Predictions of a model fitted to DFT for known or invented materials (not simulated directly)

Calculations on amorphous Sr2Tm2O5 on GaN with ML-r²SCAN with hybrid band edges (remark: a learned potential made the glass; this method failed a lab check; 4f levels left out) yield a conduction band lineup (Sr2Tm2O5 measured from GaN) of 1.40 eV.
With ML-r²SCAN with hybrid band edges, we obtain for amorphous Pr0.8Hf0.2O1.6/GaN (remark: a learned potential made the glass; this method failed a lab check; 4f levels left out) a conduction band lineup (Pr0.8Hf0.2O1.6 measured from GaN) of 1.60 eV.
With ML-r²SCAN with hybrid band edges, we obtain for amorphous TaInO4/4H-SiC (remark: a learned potential made the glass; this method failed a lab check) a conduction band lineup (TaInO4 measured from 4H-SiC) of -0.61 eV.
With ML-r²SCAN with hybrid band edges, we obtain for amorphous Al0.9Ba0.1O1.45 on 4H-SiC (remark: a learned potential made the glass; this method failed a lab check) a conduction band lineup (Al0.9Ba0.1O1.45 measured from 4H-SiC) of 0.97 eV.
With ML-r²SCAN with hybrid band edges, we obtain for amorphous B0.7Si0.3O1.65/GaAs (remark: a learned potential made the glass; this method failed a lab check) a conduction band lineup (B0.7Si0.3O1.65 measured from GaAs) of 4.21 eV.
With ML-r²SCAN with hybrid band edges, we obtain for amorphous Hf0.6Ga0.4O1.8/InP (remark: a learned potential made the glass; this method failed a lab check) a conduction band lineup (Hf0.6Ga0.4O1.8 measured from InP) of 2.10 eV.
With ML-r²SCAN with hybrid band edges, we obtain for amorphous La0.7Y0.3O1.29N0.14/GaP (remark: a learned potential made the glass; this method failed a lab check) a conduction band lineup (La0.7Y0.3O1.29N0.14 measured from GaP) of 0.92 eV.
With ML-r²SCAN with hybrid band edges, we obtain for amorphous Ga0.8Hf0.2O1.37N0.15/GaAs (remark: a learned potential made the glass; this method failed a lab check) a conduction band lineup (Ga0.8Hf0.2O1.37N0.15 measured from GaAs) of 0.36 eV.